Surrogate-model predictions

* R-3 CaSnF6(01-12) on P63/mmc InGaO3(0001): ML-predicted r²SCAN+rVV10 work of separation W_sep 0.95 J/m2